Estimated by a model fitted to DFT

* wurtzite gallium nitride (P63mc, No. 186), diffusion of the Na_Ga-Vac_Ga complex, net charge -5: ML-predicted r2SCAN meta-GGA migration barrier 2.23 eV
* rhombohedral yttrium oxyfluoride (R-3m, No. 166), silicon hopping between interstitial positions, net charge +4: surrogate r2SCAN meta-GGA migration barrier 2.24 eV
* monoclinic hafnium oxide (P21/c, No. 14), phosphorus hopping between interstitial positions, singly positive: ML-r2SCAN meta-GGA migration barrier 2.28 eV
* fluorite-type calcium fluoride (Fm-3m, No. 225), diffusion of the Nb_Ca-Vac_Ca complex, singly negative: surrogate r2SCAN meta-GGA migration barrier 2.58 eV
* bulk 2H-tungsten diselenide (P63/mmc, No. 194), sulfur hopping between interstitial positions, doubly negative: surrogate HSE06 hybrid DFT migration barrier 1.44 eV
* rutile titanium dioxide (P42/mnm, No. 136), molybdenum hopping between interstitial positions, net charge +6: ML-r2SCAN meta-GGA migration barrier 1.31 eV
* 3C-silicon carbide (F-43m, No. 216), titanium hopping between interstitial positions, doubly positive: ML-predicted r2SCAN meta-GGA migration barrier 2.68 eV
* wurtzite beryllium oxide (P63mc, No. 186), vanadium hopping between interstitial positions, doubly positive: ML-estimated r2SCAN meta-GGA migration barrier 1.7 eV
* zinc blende boron arsenide (F-43m, No. 216), bromine hopping between interstitial positions, singly positive: surrogate r2SCAN meta-GGA migration barrier 1.78 eV
* ZrN (Fm-3m), Ru migration by the vacancy mechanism, rock-salt, on Zr's site, paired with a vacancy of Zr: ML-r2SCAN meta-GGA migration barrier 3.78 eV
* zinc blende cadmium telluride (F-43m, No. 216), silicon hopping between interstitial positions, net charge +4: ML-r2SCAN meta-GGA migration barrier 1.3 eV
* α-quartz germanium dioxide (P3121, No. 152), iron hopping between interstitial positions, net charge 0: ML-r2SCAN meta-GGA migration barrier 0.38 eV
* rock salt magnesium oxide (Fm-3m, No. 225), diffusion of the B_Mg-Vac_Mg complex, singly negative: ML-predicted r2SCAN meta-GGA migration barrier 2.25 eV
* AlN (P63mc), Pd migration by the interstitial mechanism, wurtzite, charge +2: ML-estimated r2SCAN meta-GGA migration barrier 1.45 eV
* rock salt tantalum carbide (Fm-3m, No. 225), diffusion of the Ag_C-Vac_C complex: estimated r2SCAN meta-GGA migration barrier 4.04 eV
* β-gallium oxide (C2/m, No. 12), diffusion of the La_Ga-Vac_Ga complex, triply negative: ML-predicted HSE06 hybrid DFT migration barrier 2.4 eV